Within ML-r2SCAN+rVV10, a film of Nb(110) on β-NaFeO2-type LiGaO$_{2}$(100) (remark: this method failed a lab check) is found to have a separation work of 2.7 J m⁻².

Within ML-HSE06 with spin–orbit coupling, the interface of Hg$_{x}$Zn$_{1-x}$S (x = 0.5) with Si$_{1-x}$Ge$_{x}$ (x = 0.875) (substrate: GaAs(001)) (remark: this method failed a lab check) is found to have a conduction-band offset (Si$_{0.125}$Ge$_{0.875}$ minus Hg$_{0.5}$Zn$_{0.5}$S) of 0.7 eV.

Within ML-DFT-HSE06, ThRh2O5 (R3m) is found to have an estimated energy band gap of 2.5 eV.

BiMgCoGeO6 (R3) was studied in ML-HSE06 with spin-orbit coupling where it matters, over all directions, where its electron effective mass m* equals 1.4 m_e.

Within ML-DFT-r2SCAN, a crystalline Mo$_{3}$Ta/a-Al$_{2}$O$_{3}$ stack, interfacial oxygen 7 nm⁻² (remark: a learned potential made the glass; this method failed a lab check) is found to have an effective work function of the metal on the dielectric of 4.8 eV.

BaTcPO$_{6}$ (P312) was studied in ML-r2SCAN+U (remark: without LO-TO splitting), where its highest-frequency Γ mode without LO–TO splitting equals 874 cm-1.

Within ML-r2SCAN+rVV10, glassy 47.4La$_{2}$O$_{3}$–19.3Y$_{2}$O$_{3}$–24.6SiO$_{2}$–8.8Al$_{2}$O$_{3}$ (mol%) (remark: a learned potential made the glass) is found to have an energy of formation of -3.6 eV/atom.

Within ML-DFT-r2SCAN, Pb$_{2}$YAl$_{3}$O$_{8}$ (Pn$\bar{3}$m) is found to have a bulk modulus K of 108 GPa.